Surrogate-model predictions

Within ML-HSE06, B on Hf's site next to W on Hf's site in HfO2 (Pca21) is found to have a binding energy E_b for Fermi level at the host's own trapped hole's level (positive = bound) of 0.25 eV.